Surrogate-model predictions

We ran ML-estimated HSE on Re on Hf's site next to Y on Hf's site in monoclinic HfO2 (P21/c) and found that its binding energy (positive if they attract) (Re_Hf(0) + Y_Hf(-1) → Re_Hf–Y_Hf(-1)) is 0.08 eV.